Estimates for ideal, clean interfaces

We ran estimated r2SCAN+rVV10 on the tetragonal Ti5Si4(100)/orthorhombic Ag2GeS3(010) interface (remark: this method failed a lab check: work of separation) and found that its separation work is 2.77 J/m^2. When a Ca(001) coating on TiSi2(010) (C54 type) is calculated with estimated r2SCAN+rVV10 (remark: this method has passed no lab check, and failed one on pairs that react), the ideal work of separation (W_sep) is 2.03 J/m^2. We ran estimated r2SCAN+rVV10 on the tetragonal Ta2Si(211)/rhombohedral PtTe(0001) interface and found that its separation work is 1.72 J/m^2. We ran estimated r2SCAN+rVV10 on the orthorhombic CaBr2(110)/orthorhombic Ca2Si(100) interface and found that its separation work is 0.49 J/m^2. We ran estimated r2SCAN+rVV10 on the cubic ZrIr3(110)/tetragonal Sr2TiO4(001) interface (remark: this method failed a lab check: work of separation) and found that its separation work is 1.92 J/m^2. When the α-Pt2Si(101)/CsCl-type NdCd(111) interface is calculated with estimated r2SCAN+rVV10, the separation work is 3.04 J/m^2. We ran estimated r2SCAN+rVV10 on the orthorhombic FeAl3Si2(100)/cubic PbSe(100) interface (remark: this method failed a lab check: work of separation) and found that its separation work is 0.8 J/m^2. When the MoSi2-type TaNi2(001)/L21 Co2FeAl(110) interface is calculated with estimated r2SCAN+rVV10, the separation work is 4.32 J/m^2. When Cmcm NiB(110) on P42/mnm V8N(110) is calculated with estimated r2SCAN+rVV10, the separation work is 5.82 J/m^2. When Pm-3m VIr3(100) on Pm-3m VTc(111) is calculated with estimated r2SCAN+rVV10, the separation work is 5.4 J/m^2. When Fm-3m Ag(111) on R-3m B(10-11) is calculated with estimated r2SCAN+rVV10 (remark: this method failed a lab check: work of separation), the separation work is 2.39 J/m^2. When the hexagonal Ho(10-11)/hexagonal WC(10-11) interface is calculated with estimated r2SCAN+rVV10, the separation work is 3.66 J/m^2. We ran estimated r2SCAN+rVV10 on the pyrochlore La2Sn2O7(100)/cubic Cs2SnCl6(100) interface and found that its separation work is 0.5 J/m^2. We ran estimated r2SCAN+rVV10 on an Au(111) coating on Zr-terminated 211 MAX-type Zr2SnC(0001) (remark: this method has passed no lab check, and failed one on pairs that react) and found that its ideal work of separation (W_sep) is 3.92 J/m^2. When the antifluorite Rh2P(111)/fcc Al(111) interface is calculated with estimated r2SCAN+rVV10, the separation work is 3.02 J/m^2. When the pyrite-type PdAs2(111)/trigonal BaMg2P2(0001) interface is calculated with estimated r2SCAN+rVV10 (remark: this method failed a lab check: work of separation), the separation work is 1.7 J/m^2. We ran estimated r2SCAN+rVV10 on the scheelite-type CaZnF4(101)/monoclinic BiVO4(110) interface and found that its separation work is 1.23 J/m^2. When P63/mmc Li3As(10-10) on I4/mmm Dy2O2Te(101) is calculated with estimated r2SCAN+rVV10, the separation work is 0.8 J/m^2. When the tetragonal Zr3Te(110)/cubic Si(100) interface is calculated with estimated r2SCAN+rVV10 (remark: this method failed a lab check: work of separation), the separation work is 4.12 J/m^2. We ran estimated r2SCAN+rVV10 on the cubic C(111)/cubic CuI(111)B interface and found that its separation work is 0.89 J/m^2. We ran estimated r2SCAN+rVV10 on the α-Ga(111)/hexagonal Co(10-11) interface and found that its separation work is 3.48 J/m^2. When Fm-3m Ni(111) on Pnma NiGe(001) is calculated with estimated r2SCAN+rVV10, the separation work is 3.3 J/m^2. We ran estimated r2SCAN+rVV10 on the cubic SrTiO3(110)/cubic Cu3VS4(110) interface and found that its separation work is 0.87 J/m^2. We ran estimated r2SCAN+rVV10 on the tetragonal SnO2(110)/rhombohedral TlBiTe2(0001) interface and found that its separation work is 0.59 J/m^2.